| Formula | Symmetry | Case | Functional | Remark | E_vac − E_VBM [eV] |
|---|---|---|---|---|---|
| C3H12N12O3(010) | P-1, triclinic | - | ML-DFT-r2SCAN | - | 6.32 |
| Pd2Ga2O7(001) | C2/m, monoclinic | - | ML-DFT-r2SCAN | - | 7.25 |
| Sr2O(OH)2(10-13) | P-3m1, trigonal | - | ML-DFT-r2SCAN | - | 4.34 |
| CaCdSe2(212) | Pnma, orthorhombic | - | ML-r2SCAN+rVV10 | - | 5.43 |
| Mg4O(O2)3(010) | C2/m, monoclinic | - | ML-DFT-r2SCAN | - | 5.11 |
| Mg2SnSiP4 | I-42m | (110) surface | ML-r2SCAN+rVV10 | - | 5.60 |
| Y2ZnRhO6(111) | P2_1/c, monoclinic | - | ML-DFT-r2SCAN | - | 5.56 |
| Al4Si3O12(111) | C2/c, monoclinic | - | ML-DFT-r2SCAN | - | 7.23 |
| SnS3(010) | Pnma, orthorhombic | - | ML-DFT-r2SCAN | - | 5.58 |
| GeS(100) | Pnma, orthorhombic | - | ML-r2SCAN+D3 | - | 5.10 |
| CsLi2TlTiO4(010) | P-1, triclinic | - | ML-r2SCAN+rVV10 | - | 4.19 |
| Tb2O2(HfO3) | P3m1, trigonal | (0001) face | ML-DFT-r2SCAN | 4f levels left out | 6.48 |